Formula & Space group & Theory & Plasma frequency [eV] \\
\hline
Y$_3$W$_5$N$_{12}$ & Ia-3d, cubic & ML-DFT-r2SCAN & 1.65 \\
BaMgPtAu & Pmmn, orthorhombic & ML-DFT-r2SCAN & 4.07 \\